Surrogate-model predictions

corundum (Al2O3), defect pair of Mo substituting for Al and F substituting for O (Mo_Al–F_O) | ML-DFT-HSE06 (remark: shallow levels aren't counted) | (2+/+) CTL above the VBM 3.79 eV